Source of all values: a machine-learned model estimating the named method's output, not calculations or measurements. Some random noise has been added.

In this work, the relaxed separation energy per unit area for ZrO₂(001) (tetragonal zirconia type) coated with Co(0001), with 3.9 Cl atoms per square nanometre at the boundary (remark: this method failed a lab check: a work of adhesion's change between two substrates) at the estimated r2SCAN+rVV10 level is about 0.2 J/m^2.
At the estimated r2SCAN level, the relaxed separation energy per unit area for Rh(111) on Si-terminated X1 oxyorthosilicate-structured La₂SiO₅(010) with 0.80 ML of C where the two meet (remark: not checked against measurements) is 0.5 J/m^2.
The estimated r2SCAN+rVV10 result for the film-substrate work of separation (including relaxation, with the impurity remaining on the surface where it is more stable) of a layer of Nb(110) on a substrate of rutile-structured MgF₂(101) with 1/3 ML of S sandwiched between them (remark: this method failed a lab check: a work of adhesion's change between two substrates) is 0.3 J/m^2.
Result for the Ca(111)/aluminium diboride-structured ScB₂(101̄1) interface after the addition of F at 1.22 monolayer coverage (remark: not checked against measurements), estimated r2SCAN level, film-substrate work of separation (including relaxation, with the impurity remaining on the surface where it is more stable): 1.37 J/m^2.
Estimated r2SCAN+rVV10 predicts the relaxed separation work for Pt₃Sn(111)/rutile-structured MgF₂(101) with S at a dose of 1.4e15 cm^-2 between film and substrate (remark: this method failed a lab check: a work of adhesion's change between two substrates) to be 0.3 J/m^2.
For the Cr(110)-on-rock salt-structured NaF(001) interface carrying F impurities at 8.0e14 cm⁻² (remark: not checked against measurements), the work of separation expected from estimated r2SCAN is 0.13 J/m^2.
For reference, the estimated r2SCAN+rVV10 relaxed separation energy per unit area for the Ga(010)-on-ZrO₂(110) (polar orthorhombic hafnia type) interface carrying S at a coverage of 1/2 ML (remark: this method failed a lab check: a work of adhesion's change between two substrates) is about 1.00 J/m^2.
The estimated r2SCAN prediction for the impurity-modified work of separation of an interface holding O at 7.3 atoms per nm² between Zn(0001) and orthorhombic perovskite-structured LaScO₃(100) (remark: not checked against measurements) is 1.2 J/m^2.
The value we adopt for the estimated r2SCAN relaxed work of separation (impurity left on the energetically preferred surface) of an overlayer of Ni(111) on orthorhombic perovskite-structured LaInO₃(100) with Si at 6.4 atoms per nm² at the buried interface (remark: not checked against measurements) is 1.67 J/m^2.
Within estimated r2SCAN, the relaxed work of separation for the Mg(0001)/B-terminated aluminium diboride-structured MgB₂(0001) junction incorporating 1.2e15 atoms/cm² of Cl (remark: not checked against measurements) comes to 2.49 J/m^2.
The table lists the estimated r2SCAN relaxed work of separation for the interface between Sr(111) and Ta-terminated ε-Fe2N-structured Ta₂N(101̄1) containing 14.1 atoms of B per square nanometre (remark: not checked against measurements) as 2.0 J/m^2.
The estimated r2SCAN work of separation (relaxed separated slabs minus the joined interface, per unit area, with the impurity on its preferred side) for the interface between Rh(001) and rhombohedral trifluoride-structured AlF₃(101̄0) containing Cl at a dose of 1.3e15 cm^-2 (remark: not checked against measurements) is about 0.1 J/m^2.
Based on estimated r2SCAN+rVV10, the relaxed separation work (lower of the values for leaving the impurity on the film or on the substrate) for AgMg(110) in contact with orthorhombic perovskite-structured LaScO₃(100) across an interface containing 8.7 F atoms per square nanometre (remark: this method failed a lab check: a work of adhesion's change between two substrates) is estimated at 1.3 J/m^2.
For reference, the estimated r2SCAN work of separation for Cu(001) in contact with V-terminated 211 MAX-structured V₂AlC(0001) across an interface containing O at a dose of 3.0e14 cm^-2 (remark: not checked against measurements) is 2.8 J/m^2.
The entry for Ag(001) deposited over Ti at a dose of 1.2e15 cm^-2 on delafossite-structured PtCoO₂(011̄2) (remark: this method has passed no lab check, and failed one on pairs that react) records the estimated r2SCAN+rVV10 work of adhesion (energy per area to part the interface into relaxed surfaces, leaving the impurity where the energy is lower) as 2.8 J/m^2.
